Approximate values from a learned model for materials that may not exist (not simulated directly):

| Compound | Symmetry | System | Functional | Formation energy [eV] |
|---|---|---|---|---|
| La3Pd4Ge4 | Immm | neutral La vacancy, La-rich | ML-DFT (r2SCAN) | 4.43 |
| gallium phosphide | F4̄3m | neutral phosphorus-site vacancy, in the phosphorus-rich limit | ML-DFT (r2SCAN) | 4.21 |
| CuP₂Sn₃Te₂ | P4̄m2 | neutral copper-site vacancy, in the copper-rich limit | ML-r2SCAN+rVV10 | 0.26 |
| AuSe₄Sn₅ | I4/mmm | neutral selenium-site vacancy, in the selenium-rich limit | ML-r2SCAN+rVV10 | 1.75 |
| Rh6In2C | P4/mmm | neutral In vacancy, In-rich | ML-DFT (r2SCAN) | 3.07 |
| Y2TeSe2 | R-3m | neutral Y vacancy, Y-rich | ML-r2SCAN+rVV10 | 7.66 |
| Ca5Ir3O12 | P-62m | neutral O vacancy, O-rich | ML-DFT (r2SCAN) | 3.18 |
| AuLa₃S₇Si | P2₁/c | neutral gold-site vacancy, in the gold-rich limit | ML-r2SCAN+rVV10 | 1.19 |
| FeN₅Sr₆ | P6₃/mcm | neutral strontium-site vacancy, in the strontium-rich limit | ML-DFT (r2SCAN) | 3.03 |
| InLa₂Te | Cmcm | neutral indium-site vacancy, in the indium-rich limit | ML-DFT (r2SCAN) | 2.43 |
| PdSc₃ | Cmce | neutral scandium-site vacancy, in the scandium-rich limit | ML-DFT (PBEsol) | 1.93 |
| LiO₄RbZn₃ | Cm | neutral zinc-site vacancy, in the zinc-rich limit | ML-DFT (r2SCAN) | 5.10 |
| Ca2AlAsO6 | Fm-3m | neutral O vacancy, O-rich | ML-DFT (r2SCAN) | 4.02 |
| GeLi₂S₄Zn | Pmn2₁ | neutral sulfur-site vacancy, in the sulfur-rich limit | ML-DFT (r2SCAN) | 2.31 |
| IrTeSe4 | C2/m | neutral Te vacancy, Te-rich | ML-DFT (r2SCAN) | 1.45 |
| ErFe₂Pd₂ | I4/mmm | neutral palladium-site vacancy, in the palladium-rich limit | ML-DFT (r2SCAN) | 1.84 |
| CaMoSe2 | P-1 | neutral Se vacancy, Se-rich | ML-DFT (r2SCAN) | 3.85 |
| CaGe₂Zn₂ | I4/mmm | neutral zinc-site vacancy, in the zinc-rich limit | ML-DFT (r2SCAN) | -0.04 |
| ordered Ta₀.₂₅Nb₀.₇₅SiRu | Pnma | neutral ruthenium-site vacancy, in the ruthenium-rich limit | ML-DFT (r2SCAN) | 1.93 |
| AsGeTe₃ | P2₁/m | neutral tellurium-site vacancy, in the tellurium-rich limit | ML-DFT (r2SCAN) | 0.51 |
| Cu₄Pd₅Ti | P4/mmm | neutral palladium-site vacancy, in the palladium-rich limit | ML-DFT (r2SCAN) | 1.62 |
| Ni₉Pt₁₇ | Cm | neutral platinum-site vacancy, in the platinum-rich limit | ML-DFT (r2SCAN) | 0.77 |
| ordered Na₂.₅Li₁.₅TiS₄ | C2/c | neutral titanium-site vacancy, in the titanium-rich limit | ML-r2SCAN+rVV10 | 6.48 |
| Bi₂Ni₂S₆Se₃W₂ | Pmna | neutral tungsten-site vacancy, in the tungsten-rich limit | ML-r2SCAN+rVV10 | 5.24 |